Machine-learning estimates, not calculations

compound & method & remark & work per unit area to separate the interface into two free surfaces [J/m2] \\
\hline
α-Ta(100)/tetragonal potassium tetrafluoroaluminate (001) & ML-r²SCAN+rVV10 & this method failed a lab check: work of separation & 0.2 \\